Crystal  Symmetry  System  Functional  Result
SrCoSi  P2<sub>1</sub>3  -  ML-DFT-HSE06  estimated bandgap 0.0 eV
VAg<sub>6</sub>Cu  P4/mmm  neutral vacant copper site, Cu-rich growth conditions  ML-DFT-r2SCAN  formation enthalpy 0.6 eV
YbPt2  I4/mmm  (110) surface  ML-DFT-r2SCAN  work function φ 4.0 eV
ZrSi deposited on Ge(001)  -  -  ML-DFT-r2SCAN  interfacial energy 0.9 J m⁻²